# A fitted model's guesses (not calculations)

Calculations on the (10-12) surface of Ba4Sr3Zn4AgPb4 (space group P63/mmc) with ML-DFT-r2SCAN yield a surface energy of 0.59 J m-2. Calculations on a (120)-oriented surface of CoAlON (space group Pmc21, no. 26) with ML-r2SCAN+rVV10 yield a surface energy of 1.93 J m-2. Calculations on a (100)-oriented surface of CdLa2O4 (space group I-4, no. 82) with ML-DFT-r2SCAN yield a surface energy of 0.88 J m-2. With ML-DFT-r2SCAN, we obtain for the (11-20) surface of Lu2Mn3O7 (space group P63/mmc) a surface energy of 1.15 J m-2.